Rough figures, taken from calculations and perturbed at random.

The table lists the approximate HSE06 hybrid DFT Eb for neutral pair from neutral constituents (positive = bound) for the Sn(In)–Sn(Ga) complex in IGZO (P2/m, monoclinic, an ordered alloy) as about -0.18 eV.
The short answer is that the approximate HSE06 hybrid DFT Eb for neutral pair from neutral constituents (positive = bound) for the Ge(Si)–B(Si) complex in low quartz (silica) is about 0.29 eV.
The approximate HSE06 hybrid DFT result for the Eb for neutral pair from neutral constituents (positive = bound) of F on O's site next to a vacancy of Ge in α-quartz GeO2 (P3121) (remark: F_O–v_Ge can rearrange into a lower defect; v_Ge can rearrange into a lower defect) is 4.31 eV.
Question: For the V(Hf)–Si(Hf) complex in hafnium silicate (I4₁/amd, tetragonal), what is the Eb for neutral pair from neutral constituents (positive = bound) in approximate HSE06 hybrid DFT? Answer: 2.2 eV.
Based on approximate HSE06 hybrid DFT, the Eb for neutral pair from neutral constituents (positive = bound) for the Sn(Hf)–Sc(Hf) complex in baddeleyite-type hafnium oxide is estimated at about -0.03 eV.
For the Mg(In)–Mg(In) complex in cubic indium oxide, we find the approximate HSE06 hybrid DFT Eb for neutral pair from neutral constituents (positive = bound) to be 1.7 eV.
As for the Hᵢ–N(O) complex in bixbyite indium oxide, the Eb for neutral pair from neutral constituents (positive = bound) with approximate HSE06 hybrid DFT comes out at 1.8 eV.
Note that the approximate HSE06 hybrid DFT Eb for neutral pair from neutral constituents (positive = bound) for the Ga(Si)–F(C) complex in 4H-silicon carbide is 3.92 eV.
Approximate HSE06 hybrid DFT | the Si(C)–C(Si) complex in 4H-silicon carbide (P6₃mc, hexagonal) | Eb for neutral pair from neutral constituents (positive = bound) | 2.0 eV
